Estimates, from a fitted model

Table. ML-estimated band gap [eV].
CsLiS = 3.73
LaYbS2.8Se0.2 = 1.79
Ca2Co0.8Mn0.2TaO6 = 2.06
BaSe0.03S0.97 (Fm-3m) = 3.72
InH4SN2 = 3.25
HoO(OH) (holmium oxyhydroxide) = 5.58
NiSb2F12 = 4.99
CaP2 = 1.44
SrN12 = 4.85
Rb6AsO5Ag = 2.57
Ru0.95W0.05O2 = 0.60
Cd0.4Zn0.6Ag2SnSe4 = 1.18
Lu0.14Dy0.86VO4 = 3.68
InH2NCl2 (Pnma) = 4.10
Mg2Si0.79Sn0.194Ge0.006Sb0.01 = 0.66
Ba0.85Sr0.15O = 4.11
Zn0.2Hg0.8In2Se4 = 1.38
Zn3GeAs = 0.88
CaTi2(PO5)2 = 3.32
Ba3Sb4S9 = 2.02
Li3As0.1P0.9 = 1.95
SnCu5Bi3O9F3 = 1.94
B0.04C0.96 = 3.39
Ag2In2Si0.05Ge0.95Se6 = 1.56